1. hexagonal MoP(0001) on top of orthorhombic RuP<sub>2</sub>(001): ML-r2SCAN+rVV10 with HSE06 band edges (remark: this method failed a lab check) electron barrier height 0.48 eV
2. Pb4GaSb3O13 in R3m: ML-r2SCAN meta-GGA ΔH<sub>f</sub> -1.57 eV atom⁻¹
3. Tb<sub>2</sub>Zn<sub>2</sub>In(1 1 0) in Cmmm, #65: ML-r2SCAN meta-GGA electron work function 3.70 eV
4. CaLaGa<sub>2</sub>Pb<sub>2</sub>F<sub>15</sub> in Cm, #8: ML-r2SCAN+rVV10 ΔH<sub>f</sub> -3.31 eV atom⁻¹
5. KTaO3/NaSbO3 on SrTiO3(001): an ML model of a dielectric-dependent hybrid + SOC (remark: this method failed a lab check) VBO (first layer relative to the second layer) 0.53 eV
6. Ba<sub>2</sub>Cu<sub>2</sub>PPbSe<sub>5</sub> in P2/m, #10: ML-HSE06 hybrid DFT estimated E<sub>g</sub> 0.22 eV
7. Zr<sub>2</sub>V<sub>2</sub>Rh(2 1 1) in I4/mmm, #139: ML-r2SCAN meta-GGA electron work function 3.64 eV
8. AlSb<sub>0.6875</sub>As<sub>0.3125</sub>/GaP<sub>0.6875</sub>As<sub>0.3125</sub> interface on a (110) GaSb substrate: ML-HSE06 + SOC (remark: this method failed a lab check) CBO (second layer relative to the first layer) -1.09 eV